Properties predicted by machine learning for materials that may not exist:

With ML-DFT-HSE06, we obtain for Fe7 O40 P8 Pb2 Sr4 Ti1 [P4/m] an estimated energy band gap of 3.2 eV.
With ML-DFT-r2SCAN, we obtain for the (110) surface of LaIrTc2 [P41] a surface energy of 1.6 J m-2.
Calculations on the VTe₂/monolayer BiOI contact with ML-r²SCAN+rVV10 yield an unrelaxed interfacial cleavage energy of 0.2 J m-2.
With ML-r²SCAN and r²SCAN+rVV10, we obtain for AlTe [R-3m] a static relative permittivity of 9.
With ML-RPBE, we obtain for the (001) surface plane of Cr2 Fe1 Li1 Mg1 O8 V1 [C2/m] a ΔE_OOH* (RPBE) of 2.7 eV.
Calculations on H24 Mn1 N4 O8 Te30 [P1̄] with ML-r²SCAN+rVV10 yield a mh* of 5 m_e.
Calculations on Co2 Cs2 Pd1 Se4 [I4mm] with ML-r²SCAN+rVV10 yield a me* of 2.0 m_e.
With ML-r²SCAN+rVV10 with HSE06 band edges, we obtain for a Hf-on-Y substitution in Bi1 Se3 Y1 [P2₁/m] (remark: further charges may be stable) a donor level (0/1+) above Ev of 1.8 eV.